Estimated by a model fitted to DFT

## P-3m1 Ta2C(10-10) on I4/mcm Mo5Si3(100)
ML-r²SCAN+rVV10 results
work of separation: 5.6 J/m²

## MgO(100) with a Nb3Pt(111) overlayer
ML-r²SCAN+rVV10 results
remark: this method failed a lab check: work of separation
work of separation: 1.2 J/m²

## SrMg2Sb2(10-11) with a V6Si5(110) overlayer
ML-r²SCAN+rVV10 results
remark: this method failed a lab check: work of separation
work of separation: 1.5 J/m²

## NiF2(100) with a Sn(100) overlayer
ML-r²SCAN+rVV10 results
remark: this method failed a lab check: work of separation
work of separation: 0.5 J/m²